However they are worded, all statements below give machine-learned estimates of the named method's results, not calculations or measurements. Some random noise has been added.

Turning to the Al(001)/Ti-ended TiB2(0001) (aluminium diboride structure) boundary decorated with Cl at 6.3 atoms per nm² (remark: this method has passed no lab check, and failed one on pairs that react), the ML-estimated r2SCAN+rVV10 separation energy per unit area (after relaxation, impurity kept on the side that minimizes the energy) amounts to 0.9 J/m².
ML-estimated r2SCAN puts the segregation energy per dopant atom for the Ti interstitial sitting between the YGa2 film and the Si(111) surface (remark: an idealized interface) at -0.9 eV.
Method: ML-estimated r2SCAN; property: dopant segregation energy; structure: B at an interstitial site at the interface of Yb on Ge(110) (remark: an idealized interface); value: -3.53 eV.
In this work, the defect binding energy (pair and separate parts all uncharged, positive means bound) for a pair of adjacent defects in rutile SnO2 comprising an extra Cr atom between lattice sites and the V_O defect at the ML-estimated HSE06 level is about 1.24 eV.
Note on the HfSi (FeB type)/SiGe(001) interface with Sb substituting for Si (remark: an idealized interface): interface segregation energy (referenced to the dopant inside the semiconductor, negative if the best interface site attracts it) with ML-estimated r2SCAN is about -1.04 eV.
The ML-estimated r2SCAN functional places the segregation energy (negative when the best interface site is more stable than a site inside the semiconductor) for Pt at an interstitial site where V meets Si(110) (remark: an idealized interface) at -2.8 eV.
With exchange and correlation described by ML-estimated HSE06, the neutral-state binding energy for one Zr atom adsorbed on the sheet as a nearest neighbour of substitutional Ca on the Mo site in monolayer MoS2 is about 1.7 eV.
Estimated neutral complex binding energy for the first-neighbour pair formed by Ti at an interstitial site and Li at an interstitial site in AlN (P63mc) (ML-estimated HSE06): 1.2 eV.
For reference, the ML-estimated r2SCAN segregation energy per dopant atom for the VPt3/SiGe(001) heterointerface hosting one Ta atom in an interstitial position (remark: an idealized interface) is about -3.1 eV.
Property: pairwise binding energy; system: substitutional W on the Al site directly beside the Sc interstitial in wurtzite AlN (remark: all defects neutral); ML-estimated HSE06 value: 0.0 eV.
In this work, the total vacancy-dopant binding energy for the GeAs3V cluster in silicon (remark: all defects neutral) at the ML-estimated HSE06 level is about 5.7 eV.
For the Cu_i defect directly beside substitutional P on the Si site in SiGe (F-43m), we find the ML-estimated HSE06 pair dissociation energy (energy needed to split the neutral pair into isolated neutral defects) to be about 0.3 eV.
The work of separation after relaxation that ML-estimated r2SCAN+rVV10 assigns to the Rh(111)/PtSi(011) (MnP structure) stack with N at an areal density of 12.9 nm^-2 between the layers (remark: this method has passed no lab check, and failed one on pairs that react) is 1.5 J/m².
What does ML-estimated r2SCAN give for the relaxed film-substrate work of separation of tetragonal zirconia-type HfO2(101) covered first with an amount of O equivalent to 0.14 ML and then with Al(111) (remark: not checked against measurements)? 0.9 J/m2.
Applied to a single H interstitial as a nearest neighbour of a vacancy left by a missing Hf atom in hafnon, HfSiO4, ML-estimated HSE06 gives the binding energy (separated minus paired, all defects neutral) as about 6.5 eV.
